orthorhombic Sc4Zn2CrSe9O28 (#65) by ML-HSE06, on the structure from r2SCAN+U => high-frequency dielectric constant 3.5
monoclinic Nb2Se3 (#9), (001) slab by ML-RPBE => ΔE_S (RPBE) -1.2 eV
hexagonal gallium antimonide (#186), C_Sb by ML-HSE (remark: further charges may be stable) => acceptor ionization energy (0/1-) 0.0 eV
Fm-3m Co2MnSi(110)/P3121 GeO2(10-11) by ML-r2SCAN+rVV10 (remark: this method failed a lab check) => W_sep 1.9 J/m^2
orthorhombic YFe2Cu7Pt (#47) by ML-r²SCAN => resistivity ρ at 300 K 18 micro-ohm cm
film of HfPt3 on Ge(100) by ML-r²SCAN => interfacial energy γ 1.0 J/m^2
Pna21 ZnSiN2(100)/P63/mmc BaAgP(10-10) by ML-r2SCAN+rVV10 (remark: this method failed a lab check) => W_sep 1.1 J/m^2
tetragonal BaCu3Ge3SO13 (#115) by ML-HSEsol => ε(0) 9